ML estimates for real and hypothetical materials (not simulated directly).

Task: estimate the ML-r2SCAN+rVV10 result for amorphous Si0.76Sr0.24O1.557N0.135 (remark: a learned potential made the glass).
Answer: energy of formation from the elements -2.9 eV atom⁻¹

Task: estimate the ML-r2SCAN meta-GGA result for the arsenic–molybdenum anti-site defect pair in tetragonal MoAs2 (space group #139) (charge: 0).
Answer: formation energy of a pair of neighbouring anti-site defects 3.9 eV

Task: estimate the ML-r2SCAN+rVV10 result for TiN(001) on O-ended PdCoO2(0001) (delafossite structure) (remark: this method failed a lab check).
Answer: W_sep 2.9 J/m2

Task: estimate the ML-r2SCAN meta-GGA result for the (22-1) surface of Ba3AcSb3 (space group Cc) (from the bulk band edges).
Answer: ionisation energy 3.3 eV